Machine-learning estimates, not calculations

Task: estimate the estimated r²SCAN+rVV10 result for the fcc Pt (100)/orthorhombic Ir2Si (001) interface.
Answer: work of separation per unit area 4.13 J/m²

Q: What does estimated r²SCAN+rVV10 give for the hexagonal Ru (0001)/rhombohedral RbLuSe2 (0001) interface (remark: this method failed a lab check: work of separation)?
A: The work of separation per unit area is 0.45 J/m².

Task: estimate the estimated r²SCAN+rVV10 result for P-3m1 TiSe2(0001) on Pbcn W2C(101).
Answer: work of separation per unit area 2.14 J/m²

Task: estimate the estimated r²SCAN+rVV10 result for the cubic Pd3Sn (100)/cubic YP (100) interface.
Answer: work of separation per unit area 2.78 J/m²

Q: What does estimated r²SCAN+rVV10 give for the hexagonal Cd (10-10)/chalcopyrite CuInTe2 (103) interface (remark: this method failed a lab check: work of separation)?
A: The work of separation per unit area is 0.93 J/m².

Task: estimate the estimated r²SCAN+rVV10 result for the tetragonal MnIr (101)/cubic RhSi (110) interface.
Answer: work of separation per unit area 3.57 J/m²

Q: What does estimated r²SCAN+rVV10 give for the orthorhombic FeP2 (010)/orthorhombic Ca2Sn (001) interface?
A: The work of separation per unit area is 1.48 J/m².

Q: What does estimated r²SCAN+rVV10 give for the rhombohedral GeTe (11-20)/vacancy-ordered double perovskite Cs2ZrCl6 (100) interface?
A: The work of separation per unit area is 0.16 J/m².

Task: estimate the estimated r²SCAN+rVV10 result for the hexagonal NiAs (10-11)/chalcopyrite CuAlTe2 (110) interface (remark: this method failed a lab check: work of separation).
Answer: work of separation per unit area 1.14 J/m²

Task: estimate the estimated r²SCAN+rVV10 result for the tetragonal Nb5Si3 (110)/monoclinic ZrS3 (001) interface (remark: this method failed a lab check: work of separation).
Answer: work of separation per unit area 3.11 J/m²

Q: What does estimated r²SCAN+rVV10 give for Ba (110) on an α-cristobalite-structured SiO2 (101) substrate (remark: this method failed a lab check: a work of adhesion's change between two substrates)?
A: The interface separation energy is 0.35 J/m².

Task: estimate the estimated r²SCAN+rVV10 result for Pm-3m BaMoO3(110) on Pbam Ca2SnO4(010) (remark: this method failed a lab check: work of separation).
Answer: work of separation per unit area 2.12 J/m²

Q: What does estimated r²SCAN+rVV10 give for the hexagonal MnBi (10-10)/C15 ZrW2 (110) interface?
A: The work of separation per unit area is 2.81 J/m².

Task: estimate the estimated r²SCAN+rVV10 result for Fm-3m Ir(110) on Fd-3m LaMg2(110).
Answer: work of separation per unit area 4.32 J/m²

Q: What does estimated r²SCAN+rVV10 give for the rhombohedral Sb2Te3 (0001)/hexagonal K3P (10-10) interface?
A: The work of separation per unit area is 0.45 J/m².

Task: estimate the estimated r²SCAN+rVV10 result for the hexagonal Ti2GaC (0001)/tetragonal NbTe4 (111) interface.
Answer: work of separation per unit area 3.05 J/m²

Q: What does estimated r²SCAN+rVV10 give for Cmcm NiB(010) on Fm-3m LaTe(100)?
A: The work of separation per unit area is 1.67 J/m².

Q: What does estimated r²SCAN+rVV10 give for the orthorhombic ScGe2 (010)/hexagonal Nb2AlC (0001) interface?
A: The work of separation per unit area is 4.6 J/m².

Task: estimate the estimated r²SCAN+rVV10 result for the tetragonal Ti5Si4 (001)/NaCl-type ThGe (100) interface.
Answer: work of separation per unit area 2.22 J/m²

Task: estimate the estimated r²SCAN+rVV10 result for P6/mmm VB2(10-12) on Fm-3m Ni(110).
Answer: work of separation per unit area 4.05 J/m²

Task: estimate the estimated r²SCAN+rVV10 result for the hexagonal Re (10-10)/cubic Sc3InN (110) interface.
Answer: work of separation per unit area 3.23 J/m²

Task: estimate the estimated r²SCAN+rVV10 result for the CsCl-type LiTl (110)/hexagonal Nb3S4 (10-10) interface.
Answer: work of separation per unit area 1.39 J/m²

Task: estimate the estimated r²SCAN+rVV10 result for the orthorhombic HfSi2 (010)/orthorhombic GeS (100) interface (remark: this method failed a lab check: work of separation).
Answer: work of separation per unit area 1.91 J/m²

Q: What does estimated r²SCAN+rVV10 give for P21/c MoO2(100) on Pnna SnWO4(010) (remark: this method failed a lab check: work of separation)?
A: The work of separation per unit area is 0.79 J/m².

Q: What does estimated r²SCAN+rVV10 give for Fm-3m CoSi2(110) on Cmc21 Gd3GaO6(110) (remark: this method failed a lab check: work of separation)?
A: The work of separation per unit area is 1.17 J/m².

Q: What does estimated r²SCAN+rVV10 give for the tetragonal LaOCl (001)/monoclinic AlNbO4 (001) interface?
A: The work of separation per unit area is 0.31 J/m².

Task: estimate the estimated r²SCAN+rVV10 result for the xenotime TbPO4 (100)/zinc-blende AlSb (110) interface.
Answer: work of separation per unit area 0.93 J/m²

Q: What does estimated r²SCAN+rVV10 give for the tetragonal YSi2 (001)/CsCl-type LiTl (100) interface?
A: The work of separation per unit area is 1.47 J/m².

Q: What does estimated r²SCAN+rVV10 give for Cu3Au (111) on a WO2 (111) substrate (remark: this method has passed no lab check, and failed one on pairs that react)?
A: The interface separation energy is 1.83 J/m².

Task: estimate the estimated r²SCAN+rVV10 result for Pm-3n V3Sn(100) on I-42d ZnGeP2(100) (remark: this method failed a lab check: work of separation).
Answer: work of separation per unit area 2.77 J/m²

Task: estimate the estimated r²SCAN+rVV10 result for P63/mcm Ta5N6(0001) on Fm-3m YB12(111).
Answer: work of separation per unit area 4 J/m²

Q: What does estimated r²SCAN+rVV10 give for the hexagonal Ho (10-10)/trigonal La2O3 (01-11) interface (remark: this method failed a lab check: work of separation)?
A: The work of separation per unit area is 1.47 J/m².